A fitted model's guesses (not calculations):

a-Co51Cu41P8; ML-DFT (r2SCAN) (remark: a learned potential made the glass; the modulus is about 15% above a fully relaxed glass's); elastic modulus 121 GPa
ScCo2O4 (#88); ML-DFT (r2SCAN); orientation-averaged linear expansion coefficient α(300 K) 6.4 10⁻⁶/K